Estimates for ideal, clean interfaces

orthorhombic W2C(111)/tetragonal MoSi2(001) interface
functional: estimated r²SCAN+rVV10
work of separation: 4.22 J/m²